In3Te3I (Pnma)
functional: ML-r2SCAN+rVV10
cohesive energy: 2.85 eV/atom

CrRh3Pt2 (No. 65)
functional: ML-r2SCAN meta-GGA
cohesive energy: 5.36 eV/atom

Cs3TlTiO2F4 (No. 8)
functional: ML-r2SCAN+rVV10
cohesive energy: 4.57 eV/atom

BaTbGa4NiPt9 (No. 139)
functional: ML-r2SCAN meta-GGA
cohesive energy: 5.32 eV/atom

Ca2In2Ge (No. 71)
functional: ML-r2SCAN meta-GGA
cohesive energy: 3.08 eV/atom

Cs2AgGe3Sb (No. 198)
functional: ML-r2SCAN meta-GGA
cohesive energy: 2.84 eV/atom

C12H12SnO6 (P21/c)
functional: ML-r2SCAN+rVV10
cohesive energy: 5.01 eV/atom

MgHg4O5 (P21)
functional: ML-r2SCAN+rVV10
cohesive energy: 2.77 eV/atom